# Predictions of a model fitted to DFT for materials that may not exist (not simulated directly)

| Crystal | Space group | Case | Theory | Remark | Result |
|---|---|---|---|---|---|
| Ca2GeSe4 | I-42m, no. 121 | (101) surface | an ML model of the study of adsorption in HSE06 (starting from r2SCAN's structures) | - | fluorine adsorption energy calculated with the HSE06 hybrid functional -0.03 eV |
| TiNi–Si(001) interface, with Te segregated at the interface | - | - | ML-r2SCAN with HSE06 band edges | this method failed a lab check | n-type barrier height 0.28 eV |
| Zr5Ge3 on GaN(10-10) | - | - | ML-r2SCAN with HSE06 band edges | this method failed a lab check | n-type barrier height 0.81 eV |
| Al–La–Y–Hf–O–N glass (25.6 at.% Al, 10.3 at.% La, 4.9 at.% Y, 4 at.% Hf, 26.4 at.% O and 28.6 at.% N) | - | - | ML-r2SCAN with HSE06's shift | a learned potential made the glass; this method failed a lab check | estimated optical band gap Eg from the Tauc plot 3.71 eV |